Values estimated by a neural network for possibly hypothetical materials (not calculations):

ML-r²SCAN+rVV10 with HSE06 band edges run on AuIn2(111)–1L-MoSe2 interface (remark: this method failed a lab check) finished: electron barrier height = 0.61 eV
ML-DD-RSH-CAM run on NaSrP (Pnma), strontium-on-sodium antisite (remark: further charges may be stable) finished: (0/-) acceptor level above the valence band = 2.40 eV
ML-r²SCAN+rVV10 run on HfBe3Ga6SnO15 (Cm) (remark: without LO-TO splitting) finished: top zone-centre optical mode = 905 1/cm
ML-r²SCAN run on CuTi on top of SiO2 (remark: a learned potential made the glass; this method failed a lab check) finished: EWF = 3.93 eV
ML-r²SCAN run on IrSiS (P2_1/c), (011) facet, from the bulk band edges finished: valence band maximum below the vacuum level = 5.46 eV
ML-r²SCAN run on Mn3CuN (Pm-3m) finished: G-modulus = 89 GPa
an ML model of the study of adsorption in HSE06 (starting from r²SCAN+rVV10's structures) run on LaLi3O4 (Pm-3n), (110) facet finished: ΔE_O* (HSE06) = 2.39 eV
ML-r²SCAN and HSE06 run on Ag40TiSi7O32 (Cm) finished: ε(0) = 11.6
ML-r²SCAN run on Sr2InSbO6 (Fm-3m) finished: hole eff. mass = 1.78 m_0
ML-r²SCAN+rVV10 run on BaZnGeS4 (I222), (001) surface finished: specific surface energy = 0.55 J m-2
ML-r²SCAN+rVV10 with HSE06 band edges run on I4/mmm WSi2(110) on P-3m1 SrMg2Bi2(0001) (remark: this method failed a lab check) finished: electron barrier height = 0.46 eV
ML-r²SCAN+rVV10 run on Ti0.31Hf0.28Zr0.28La0.13Ox glass (remark: a learned potential made the glass) finished: E = 126 GPa
ML-r²SCAN+rVV10 with HSE06 band edges run on Cd(0001) bonded to LaInO3(100) finished: electron barrier height = 1.29 eV
ML-PBE0 run on LiScPt2O6 (R-3) (remark: without LO-TO splitting) finished: top zone-centre optical mode = 659 1/cm
ML-r²SCAN run on Li3Ta3As4P2O24 (P2_1) finished: optical dielectric constant = 3.12
ML-HSE06 + spin-orbit coupling run on Hg0.5625Cd0.4375Se/In0.75Ga0.25As0.5625Sb0.4375 heterostructure on a (110) GaSb substrate (remark: this method failed a lab check) finished: VBM of Hg0.5625Cd0.4375Se relative to In0.75Ga0.25As0.5625Sb0.4375 = -0.72 eV